Estimated by a model fitted to DFT

| crystal | symmetry | system | method | result |
|---|---|---|---|---|
| indium gallium zinc oxide | P2/m | nearest-neighbor B$_\text{In}$–F$_\text{i}$ pair, long-range-ordered alloy | surrogate HSE | complex binding energy for B$_\text{In}^{0}$ + F$_\text{i}^{1-}$ -> (B$_\text{In}$-F$_\text{i}$)$^{1-}$ (energy cost of separating the pair) 0.4 eV |
| zinc-blende gallium(III) arsenide | - | nearest-neighbor V$_\text{Ga}$–F$_\text{i}$ pair | estimated HSE | complex binding energy for V$_\text{Ga}^{1-}$ + F$_\text{i}^{1-}$ -> (V$_\text{Ga}$-F$_\text{i}$)$^{2-}$ (energy cost of separating the pair) 0.85 eV |
| rhombohedral lanthanum aluminum oxide | - | nearest-neighbor F$_\text{O}$–P$_\text{Al}$ pair | surrogate HSE | complex binding energy for F$_\text{O}^{1+}$ + P$_\text{Al}^{1-}$ -> (F$_\text{O}$-P$_\text{Al}$)$^{0}$ (energy cost of separating the pair) 0.51 eV |
| alpha-quartz silicon dioxide | P3$_{2}$21 | nearest-neighbor N$_\text{O}$–Cr$_\text{i}$ pair | surrogate HSE | complex binding energy for neutral defects (energy cost of separating the pair) 3.18 eV |